Machine-learning estimates, not calculations

compound, functional, remark, result
β-Ta2N(10-10) grown on rhombohedral indium fluoride (10-14), estimated r2SCAN+rVV10, this method failed a lab check: work of separation, interface separation energy 3.05 J/m^2
trigonal Co2AlSi2(01-11) grown on hexagonal tungsten carbide (10-11), estimated r2SCAN+rVV10, -, interface separation energy 4.22 J/m^2
bcc tungsten(110) grown on orthorhombic SrNbO3(101), estimated r2SCAN+rVV10, -, interface separation energy 2.75 J/m^2
hexagonal ruthenium(0001) grown on tetragonal InPS4(100), estimated r2SCAN+rVV10, this method failed a lab check: work of separation, interface separation energy 1.94 J/m^2
bcc sodium(100) grown on cubic ScAuSn(100), estimated r2SCAN+rVV10, this method failed a lab check: work of separation, interface separation energy 1.19 J/m^2
chalcopyrite-type CuPN2(110) grown on hexagonal magnesium telluride (10-10), estimated r2SCAN+rVV10, -, interface separation energy 0.78 J/m^2
rhombohedral molybdenum diboride (01-12) grown on cubic V3Sn(111), estimated r2SCAN+rVV10, -, interface separation energy 5.3 J/m^2
tetragonal tin(100) grown on tetragonal copper zinc germanium sulfide (110), estimated r2SCAN+rVV10, this method failed a lab check: work of separation, interface separation energy 0.63 J/m^2
cubic ZrRu(100) grown on orthorhombic calcium orthostannate (010), estimated r2SCAN+rVV10, this method failed a lab check: work of separation, interface separation energy 4.14 J/m^2
orthorhombic scandium monosilicide (111) grown on hexagonal hafnium diboride (0001), estimated r2SCAN+rVV10, -, interface separation energy 3.84 J/m^2
trigonal BaMg2Sb2(0001) grown on hexagonal molybdenum disulfide (0001), estimated r2SCAN+rVV10, -, interface separation energy 0.39 J/m^2
rhombohedral LiPb(11-20) grown on tetragonal Nb3Si(100), estimated r2SCAN+rVV10, -, interface separation energy 2.09 J/m^2
tetragonal cadmium tin phosphide (110) grown on monoclinic SrBi2O4(100), estimated r2SCAN+rVV10, -, interface separation energy 0.54 J/m^2
cubic dysprosium dihydride (111) grown on monoclinic Pt5Se4(001), estimated r2SCAN+rVV10, -, interface separation energy 1.99 J/m^2
monoclinic zirconium tritelluride (10-1) grown on hexagonal Ta2AlC(0001), estimated r2SCAN+rVV10, -, interface separation energy 2.77 J/m^2
rhombohedral Ba2BiSbO6(11-20) grown on tetragonal germanium dioxide (100), estimated r2SCAN+rVV10, -, interface separation energy 1.1 J/m^2
trigonal silicon nitride (10-10) grown on cubic copper niobium sulfide (110), estimated r2SCAN+rVV10, -, interface separation energy 1.69 J/m^2
tetragonal Ba2Nb5O9(001) grown on rhombohedral KErTe2(10-14), estimated r2SCAN+rVV10, this method failed a lab check: work of separation, interface separation energy 0.93 J/m^2
Fm-3m Th(110) on R-3m RbHoSe2(10-14), estimated r2SCAN+rVV10, this method failed a lab check: work of separation, interface separation energy 1.02 J/m^2
rhodium(111)/Ti-terminated Ti2AlN(0001) (211 MAX type), estimated r2SCAN+rVV10, "this method has passed no lab check, and failed one on pairs that react", work of interfacial separation per unit area 6.34 J/m^2
tetragonal CdZnTe2(100) [zincblende (110)] grown on chalcopyrite zinc tin antimonide (110), estimated r2SCAN+rVV10, -, interface separation energy 1 J/m^2
rhombohedral PtTe(0001) grown on hexagonal tungsten carbide (10-10), estimated r2SCAN+rVV10, -, interface separation energy 1.16 J/m^2
cubic Pd3Sn(100) grown on hcp osmium(0001), estimated r2SCAN+rVV10, -, interface separation energy 4.44 J/m^2
NiAs-type rhodium monotelluride (10-11) grown on hexagonal titanium monoselenide (10-10), estimated r2SCAN+rVV10, -, interface separation energy 1.35 J/m^2
magnesium(0001)/yttrium fluoride (111) (β-YF3 type), estimated r2SCAN+rVV10, this method failed a lab check: a work of adhesion's change between two substrates, work of interfacial separation per unit area 0.55 J/m^2
lead(111)/Y-terminated yttrium diboride (11−21) (aluminium diboride type), estimated r2SCAN+rVV10, "this method has passed no lab check, and failed one on pairs that react", work of interfacial separation per unit area 1.47 J/m^2
hexagonal Ti2AlC(0001) grown on fcc platinum(100), estimated r2SCAN+rVV10, -, interface separation energy 6.44 J/m^2
hcp osmium(0001) grown on tetragonal copper indium diselenide (101), estimated r2SCAN+rVV10, this method failed a lab check: work of separation, interface separation energy 1.93 J/m^2
rock-salt holmium arsenide (100) grown on tetragonal lead titanate (100), estimated r2SCAN+rVV10, this method failed a lab check: work of separation, interface separation energy 2.04 J/m^2
P63/mcm Hf5Ge3(10-11) on Fm-3m PtIn2(111), estimated r2SCAN+rVV10, -, interface separation energy 2.34 J/m^2
tetragonal Ti4O5(101) grown on rhombohedral thallium bismuth telluride (0001), estimated r2SCAN+rVV10, this method failed a lab check: work of separation, interface separation energy 1.64 J/m^2
tetragonal tin(100) grown on tetragonal dysprosium oxytelluride (101), estimated r2SCAN+rVV10, this method failed a lab check: work of separation, interface separation energy 0.77 J/m^2